Machine-learning estimates, not calculations

| formula | space group | case | functional | rate-limiting migration barrier [eV] |
|---|---|---|---|---|
| SiC | P63mc | Sc migration by the interstitial mechanism, 4H, charge +1 | ML-estimated r2SCAN | 2.79 |